Learned estimates of DFT results for real and hypothetical materials (not calculations).

Calculations on (N2H6)(W2O2N8) in P-1 with ML-r2SCAN+rVV10 yield a κ<sub>min</sub> of 0.86 W m-1 K-1. Calculations on Cu5AuZn2 in Pbam with ML-r²SCAN (remark: probably metallic, and in good metals electrons carry most of the heat) yield a κ<sub>min</sub> of 0.87 W m-1 K-1. Calculations on Mg<sub>3</sub>SnP<sub>2</sub>Se<sub>2</sub> in Pmn2<sub>1</sub> with ML-r²SCAN yield a κ<sub>min</sub> of 0.640 W m-1 K-1. With ML-r²SCAN, we obtain for SrSi<sub>5</sub> in Immm (remark: probably metallic, and in good metals electrons carry most of the heat) a κ<sub>min</sub> of 1.06 W m-1 K-1. Calculations on Ti<sub>4</sub>ZrC<sub>4</sub> in I4/m with ML-r²SCAN (remark: probably metallic, and in good metals electrons carry most of the heat) yield a κ<sub>min</sub> of 2.14 W m-1 K-1. Calculations on Ca<sub>2</sub>Pd<sub>3</sub>PtS<sub>4</sub> in P-4m2 with ML-r²SCAN (remark: probably metallic, and in good metals electrons carry most of the heat) yield a κ<sub>min</sub> of 0.621 W m-1 K-1. Calculations on La<sub>5</sub>Ga in C2/m with ML-r²SCAN (remark: probably metallic, and in good metals electrons carry most of the heat) yield a κ<sub>min</sub> of 0.321 W m-1 K-1. With ML-r²SCAN, we obtain for TbFe₂Ni in #221 (remark: probably metallic, and in good metals electrons carry most of the heat) a κ<sub>min</sub> of 0.743 W m-1 K-1. With ML-r²SCAN, we obtain for BaCrTeO<sub>6</sub> in C2 a κ<sub>min</sub> of 1.00 W m-1 K-1. Calculations on Mn<sub>5</sub>Ba in Cmmm with ML-r²SCAN (remark: probably metallic, and in good metals electrons carry most of the heat) yield a κ<sub>min</sub> of 0.596 W m-1 K-1. Calculations on Y<sub>3</sub>InAl<sub>3</sub> in C2/m with ML-r²SCAN (remark: probably metallic, and in good metals electrons carry most of the heat) yield a κ<sub>min</sub> of 0.768 W m-1 K-1. Calculations on Fr2Zn(NH2)4 in P-1 with ML-r²SCAN yield a κ<sub>min</sub> of 0.484 W m-1 K-1. With ML-r2SCAN+rVV10, we obtain for BaCa3Sb2O in I4mm a κ<sub>min</sub> of 0.598 W m-1 K-1. With ML-r²SCAN, we obtain for Mg<sub>2</sub>Cu<sub>3</sub>In in P-3m1 (remark: probably metallic, and in good metals electrons carry most of the heat) a κ<sub>min</sub> of 0.90 W m-1 K-1. With ML-r²SCAN, we obtain for LiSc<sub>5</sub>Ag<sub>17</sub>Au<sub>4</sub> in R-3m (remark: probably metallic, and in good metals electrons carry most of the heat) a κ<sub>min</sub> of 0.572 W m-1 K-1. With ML-r²SCAN, we obtain for Lu<sub>2</sub>MnO<sub>2</sub>Se<sub>2</sub> in R3m a κ<sub>min</sub> of 0.721 W m-1 K-1.